Machine-learning estimates, not calculations

{"formula": "CuAu₃(100) grown on Ru(0001)", "xc": "ML-predicted r2SCAN+rVV10", "ideal work of separation [J m⁻²]": 3.6}
{"formula": "SrNbO₃(101) grown on MnPd(101)", "xc": "ML-predicted r2SCAN+rVV10", "ideal work of separation [J m⁻²]": 2.4}
{"formula": "Ni₃P(100) grown on CuAl(001)", "xc": "ML-predicted r2SCAN+rVV10", "ideal work of separation [J m⁻²]": 3.4}
{"formula": "P63mc Ru7B3(0001) on I4/mcm Mo2B(101)", "xc": "ML-predicted r2SCAN+rVV10", "ideal work of separation [J m⁻²]": 5.4}
{"formula": "LaPt₂(110) grown on Ca₃WO₆(010)", "xc": "ML-predicted r2SCAN+rVV10", "remark": "this method failed a lab check: work of separation", "ideal work of separation [J m⁻²]": 2.2}
{"formula": "NiAl(111) grown on Ca(110)", "xc": "ML-predicted r2SCAN+rVV10", "ideal work of separation [J m⁻²]": 2.6}
{"formula": "Fm-3m YP(100) on I-42d CuInS2(110)", "xc": "ML-predicted r2SCAN+rVV10", "remark": "this method failed a lab check: work of separation", "ideal work of separation [J m⁻²]": 0.7}
{"formula": "ScAl₃(100) grown on NdSb(100)", "xc": "ML-predicted r2SCAN+rVV10", "ideal work of separation [J m⁻²]": 1.3}
{"formula": "Co₂MnGa(100) grown on BaH₂(001)", "xc": "ML-predicted r2SCAN+rVV10", "remark": "this method failed a lab check: work of separation", "ideal work of separation [J m⁻²]": 1.7}
{"formula": "Hf₃AlN(001) grown on RbAgO(101)", "xc": "ML-predicted r2SCAN+rVV10", "remark": "this method failed a lab check: work of separation", "ideal work of separation [J m⁻²]": 2.4}
{"formula": "Pt₃Si(110) grown on CaMg₂Sb₂(0001)", "xc": "ML-predicted r2SCAN+rVV10", "remark": "this method failed a lab check: work of separation", "ideal work of separation [J m⁻²]": 1.8}
{"formula": "Pm-3m ZrRh3(111) on Cmc21 Zn2PN3(100)", "xc": "ML-predicted r2SCAN+rVV10", "remark": "this method failed a lab check: work of separation", "ideal work of separation [J m⁻²]": 2.3}